| crystal | symmetry | method | result |
|---|---|---|---|
| Y6Ga8Co8Cu3Ru3 | P3m1 | ML-r²SCAN | absorptive part of the interband relative permittivity at 1 eV 40.2 |
| Y2RuW3Al4 | P-4m2 | ML-r²SCAN | bare conduction-electron plasma energy E_p 3.33 eV |
| KNpOCl4 | #12 | ML-r2SCAN+rVV10 | magnetization M 0.096 μB/atom |
| Ca2MnGa9Sb15 | Cmc21 | ML-r²SCAN | magnetization M 0.001 μB/atom |